Learned estimates of DFT results for real and hypothetical materials

compound & space group & case & functional & remark & result \\
\hline
ZrIr3 on diamond(111) & - & - & ML-r²SCAN with HSE06 band edges & this method failed a lab check & φ$_{Bn}$ 4.22 eV \\
Sn$_{3}$MgCa$_{4}$ & I4/mcm & (111) slab & ML-RPBE & - & OH adsorption energy using the revised PBE functional of Hammer, Hansen and Nørskov -1.88 eV \\
CsVO$_{9}$S$_{2}$ & P2$_{1}$/c & - & ML-r²SCAN & - & ε$_{∞}$ 2.88 \\
AlCuP$_{2}$N$_{4}$ & Pc & - & ML-r²SCAN+rVV10 & - & K$_{0}$ 218 GPa \\
TcMo$_{3}$V$_{4}$ & Pmmm & - & ML-r²SCAN & - & ħω_p 6.91 eV \\
Ga$_{2}$NH$_{2}$F$_{5}$ & C2 & - & ML-r²SCAN, quasi-harmonic to first order & - & direction-averaged linear expansion coefficient α$_{L}$(300 K) computed with the r2SCAN functional 16.0 ×10⁻⁶ K⁻¹ \\
Er$_{2}$SrSe$_{4}$ & Pnma & (102) slab & an ML model of the study of adsorption in HSE06 (starting from r²SCAN+rVV10's structures) & - & energy of sulfur adsorption with the Heyd–Scuseria–Ernzerhof (HSE06) functional -0.11 eV \\
Bi$_{2}$V$_{3}$Sc$_{2}$MgO$_{13}$ & P-1 & (010) slab, from the bulk band edges & ML-r²SCAN+U & - & VBM depth below vacuum 4.58 eV \\